Estimates from a network trained on simulations for materials that may not exist (not first-principles results).

We ran ML-r²SCAN on La6Sc4Te15 in C2/m and found that its clamped-ion permittivity ε_∞ computed with the r2SCAN functional is 10.
When monolayer ZrS3 on Ag(100) is calculated with ML-r2SCAN+rVV10 with HSE06 band edges (remark: this method failed a lab check), the Schottky barrier to the conduction band is 0.1 eV.
We ran ML-r²SCAN on Mg2Sc3FeRh3O12 in P3m1 and found that its predicted E_g is 0.4 eV.
When a BePd/amorphous HfO2 stack is calculated with ML-r²SCAN (remark: a learned potential made the glass), the unrelaxed work of separation is 2.4 J/m2.
When Rh7AlO12 in P-1 is calculated with ML-r²SCAN, the Tr(κ_L)/3 of the isotopically pure material at 300 K (BTE, r2SCAN functional) is 31 W/(m·K).
We ran ML-r²SCAN on LiLu2AgMg8S12 in P1 (T = 300 K) and found that its lattice thermal conductivity κ_l in the absence of isotopic disorder is 1.4 W/(m·K).
We ran ML-r2SCAN+rVV10 with HSE06 band edges on CaSe(100) deposited on CaPtF6(01-12) and found that its E_v(CaSe) - E_v(CaPtF6) is 3.4 eV.
When Ba2AlO3F in P4/nmm is calculated with ML-r²SCAN, the hole eff. mass is 1.5 mₑ.
When Mg2GeO4 in P-4m2 is calculated with ML-r2SCANh, the static dielectric constant κ is 7.
We ran ML-r2SCAN+rVV10 on α-silicon nitride-structured Si3N4(10−10) with a CuZn(110) overlayer (remark: this method failed a lab check) and found that its ideal work of separation (W_sep) is 1.9 J/m2.
We ran ML-r²SCAN on a (2 1 1) slab of Sc5Mg2Rh2Ga in P4/mbm and found that its electron work function is 3.5 eV.
When one gold and one yttrium atom with their lattice sites swapped in Y8Pd9Rh2Au6 in Cmmm (charge: 0) is calculated with ML-r²SCAN, the energy cost of swapping two nearby atoms is 1.7 eV.
When Ti on Al's site in InAl3N4 in P-43m is calculated with ML-HSE (remark: further charges may be stable), the (0/1−) level relative to the valence band maximum is 4.0 eV.
When the TaSi2(10-11)/Cu2HgGeS4(110) interface is calculated with ML-r2SCAN+rVV10 with HSE06 band edges (remark: this method failed a lab check), the Schottky barrier to the conduction band is 0.3 eV.
We ran ML-HSE on a substitutional As impurity at the Si site in ordered CdSn0.5Si0.5P2 in I-4 (remark: further charges may be stable) and found that its (1+/0) level relative to the valence band maximum is 1.4 eV.
We ran ML-HSE06+D3 on In2SiS in I-42d and found that its predicted E_g is 1.4 eV.
When amorphous Y13Hf82Sb5 is calculated with ML-r2SCAN+rVV10 (remark: a learned potential made the glass), the mass density (ρ) is 11.9 g cm⁻³.
We ran ML-r²SCAN on Tl2InTaS5 in C2 and found that its electron effective mass m* is 0.7 mₑ.
When Ra2ZnTe3 in R3 is calculated with ML-r2SCAN+rVV10, the hole eff. mass is 1.2 mₑ.
We ran ML-r2SCAN+rVV10 with HSE06 band edges on PtF4(010) deposited on Si2N2O(100), lattice match 3 and found that its E_v(PtF4) - E_v(Si2N2O) is -0.3 eV.
We ran ML-r²SCAN on amorphous Al0.76Sn0.14Mg0.1O1.52 (remark: a learned potential made the glass) and found that its static relative permittivity is 10.
When a neutral S vacancy in In2GeS3 in P21/m (at the S-rich extreme) is calculated with ML-r²SCAN, the formation energy is 1.8 eV.
When a Be4B contact to CdSe(000-1) is calculated with ML-r2SCAN with HSE06 band edges (remark: this method failed a lab check), the Schottky barrier to the conduction band is -0.2 eV.
We ran ML-r2SCAN+D3 on amorphous Ga0.14Si0.35Te0.2Se0.31 (remark: a learned potential made the glass) and found that its energy of formation (E_form) is -0.2 eV atom⁻¹.